ML-r2SCAN with HSE06 band edges gives RhIn in contact with β-Ga₂O₃(100) (remark: this method failed a lab check) a Φ_Bn of 0.46 eV.
ML-r²SCAN gives a (0001) slab of TiPbO₃ [R3̄, No. 148] an IP of 4.77 eV.
ML-r²SCAN predicts that Dy3Cu4Sn4 [P-43m] has a K_0 of 86 GPa.
an ML model of a dielectric-dependent hybrid with spin–orbit coupling gives the SrSnO₃/SrHfₓTi₁₋ₓO₃ (x = 0.25) heterojunction grown on SrHf₀.₂₅Ti₀.₇₅O₃(001) (remark: this method failed a lab check) a conduction band offset E_c(SrHf₀.₂₅Ti₀.₇₅O₃) − E_c(SrSnO₃) of -0.07 eV.
ML-r2SCAN+D4 predicts that ScSb [P4/nmm, No. 129] has a K_0 of 59 GPa.
ML-r2SCAN+rVV10 gives a-Al₂₁.₈Nb₁₀.₆Hf₂.₈O₆₄.₈ (remark: a learned potential made the glass) an elastic modulus of 130 GPa.
ML-r2SCAN+rVV10 gives amorphous In55Sb35Si10 oxide (remark: a learned potential made the glass) a density ρ of 6.15 g/cm3.
ML-r2SCAN+rVV10 with HSE06 band edges gives an YbIn(110)/SrCaSi(100) stack (remark: this method failed a lab check) a Φ_Bn of 0.27 eV.